Estimated by a model fitted to DFT

ML-predicted r2SCAN+rVV10 predicts that the γ-LiAlO2-type LiAlO2(100)–Hf(0001) interface (remark: this method failed a lab check: a work of adhesion's change between two substrates) has a W_sep of 0.9 J/m2.
ML-predicted r2SCAN+rVV10 gives the I4/mmm NbGa3(101)/Fd-3m YPt2(100) interface a W_sep of 3.1 J/m2.